Estimates, from a fitted model

# ML-estimated phonon thermal conductivity [W m⁻¹ K⁻¹]; ML-estimated formation enthalpy per atom [eV per atom]
CdAgAs, 0.84, -0.08
CuRe2Ge, 5.1, 0.04
EuPd1.4Ag0.6Si2, 4.30, -0.71
Ta0.81Co0.85Ni0.15Sb, 2.43, -0.31
FeLu2Te [Im-3, cubic], 3.83, -0.70
Hg0.1Cd0.9S, 3.61, -0.72
La0.89Fe3.8Pd0.2Sb12.02, 1.35, -0.23
Bi0.79Si1.21Cd, 2.09, 0.10
Rb1.92K0.08Te, 1.07, -1.19
Te2CrCu, 1.30, -0.31
Sc6Ag2Os, 3.66, -0.34
ErSb2Ni, 2.52, -0.73
Sr5Ga2Sb6, 0.96, -0.90
ZnSb2Te, 1.97, -0.23
Sc4C, 11.1, -0.44
Sn14Bi11S8, 0.88, -0.27
SiSbSe3, 1.36, -0.39
EuNiSi, 4.91, -0.65
SiPdRh, 5.3, -0.74
Ge0.42Pb0.58Se, 0.76, -0.42
CaNi2Sb2, 2.96, -0.57
Ta0.81Co0.25SbIr0.75, 3.36, -0.46
MgAgP, 1.78, -0.42
Zn3Al2S6, 5.2, -1.16
Eu0.89Fe4As11.7796P0.2404, 3.72, -0.36
Sr0.94Fe3.4Ni0.6Sb12.08, 1.48, -0.19
Sm4Mg2Sb2Se11, 1.05, -1.44
Tl0.01Bi2Te2.4S0.6, 0.82, -0.20
Pb0.75Sn0.25S, 0.72, -0.50
SrMg2Bi2, 4.03, -0.68
Ba2TeS, 3.90, -2.21
BaRb2GeTe4 [I-42m, tetragonal], 0.51, -1.05